# Approximate values from a learned model (not first-principles results)

When the WO2(100)–W(110) interface is calculated with ML-r2SCAN+rVV10 (remark: this method failed a lab check), the reversible work per unit area to separate the interface into two free surfaces is 2.79 J m-2. We ran ML-r2SCAN+rVV10 on a B18Lu3Mg8(0001) slab (space group P-6m2) and found that its γ_surf is 1.07 J m-2.